Neural-network predictions for known or invented materials (not calculations).

monolayer SnS2 on HfTe2 by ML-r2SCAN+rVV10 -> ideal work of separation (unrelaxed) 0.21 J m-2
Ba4ZnO5 (space group Immm) by ML-r2SCAN+U (remark: without LO-TO splitting) -> highest optical phonon frequency at Γ 484 cm^-1